{"compound": "ML WS2 contacted by Os(10-10)", "method": "ML-r2SCAN+rVV10", "unrelaxed W_sep [J/m²]": 1.58}
{"compound": "monolayer PdSe2 on Os(0001)", "method": "ML-r2SCAN+rVV10", "unrelaxed W_sep [J/m²]": 3.63}
{"compound": "ML ZrS2 contacted by Tl(0001)", "method": "ML-r2SCAN+rVV10", "unrelaxed W_sep [J/m²]": 0.64}
{"compound": "monolayer InSe on NiSi2(111)", "method": "ML-r2SCAN+rVV10", "unrelaxed W_sep [J/m²]": 0.30}
{"compound": "ML SnSe2 contacted by PtTe2", "method": "ML-r2SCAN+rVV10", "unrelaxed W_sep [J/m²]": 0.31}
{"compound": "ML TiS3 contacted by Ti3C2Cl2", "method": "ML-r2SCAN+rVV10", "unrelaxed W_sep [J/m²]": 0.28}
{"compound": "monolayer SnS on Sb(0001)", "method": "ML-r2SCAN+rVV10", "unrelaxed W_sep [J/m²]": 0.35}
{"compound": "ML HfS2 contacted by Tl(0001)", "method": "ML-r2SCAN+rVV10", "unrelaxed W_sep [J/m²]": 0.56}
{"compound": "ML Sb2Te3 contacted by TaC(100)", "method": "ML-r2SCAN+rVV10", "unrelaxed W_sep [J/m²]": 0.75}
{"compound": "ML GaSe contacted by Os(10-10)", "method": "ML-r2SCAN+rVV10", "unrelaxed W_sep [J/m²]": 1.21}
{"compound": "ML MoSi2N4 contacted by Ag(111)", "method": "ML-r2SCAN+rVV10", "unrelaxed W_sep [J/m²]": 0.45}
{"compound": "ML InSe contacted by Cu(111)", "method": "ML-r2SCAN+rVV10", "unrelaxed W_sep [J/m²]": 0.76}
{"compound": "ML SnSe2 contacted by Cu(110)", "method": "ML-r2SCAN+rVV10", "unrelaxed W_sep [J/m²]": 3.69}
{"compound": "ML InSe contacted by AuIn2(111)", "method": "ML-r2SCAN+rVV10", "unrelaxed W_sep [J/m²]": 0.34}
{"compound": "ML PbI2 contacted by Pb(110)", "method": "ML-r2SCAN+rVV10", "unrelaxed W_sep [J/m²]": 0.24}
{"compound": "monolayer GeSe on As(01-12)", "method": "ML-r2SCAN+rVV10", "unrelaxed W_sep [J/m²]": 0.43}